Formula  Symmetry  Functional  ωp [eV]
orthorhombic Zr4Zn4Fe13Cu  Amm2  ML-r2SCAN  2.67